compound & space group & method & estimated band gap [eV] \\
\hline
UNi$_4$Zn & F$\bar{4}$3m, #216 & ML-r2SCAN+rVV10 & 0.00 \\